Estimated by a model fitted to DFT

| Crystal | Symmetry | System | Theory | Result |
|---|---|---|---|---|
| wurtzite GaN | P6_3mc | defect pair of a hafnium atom occupying a gallium lattice site and a magnesium atom occupying a gallium lattice site (HfGa–MgGa) | ML-DFT-HSE06 | association energy for Hf(Ga)[+] + Mg(Ga)[-] -> (Hf(Ga)–Mg(Ga))[0] (positive means attraction) 0.54 eV |
| zinc-blende ZnS | F-43m | vacancy of Zn next to interstitial C | surrogate DFT-HSE06 | association energy for EF at midgap (positive means attraction) 2.61 eV |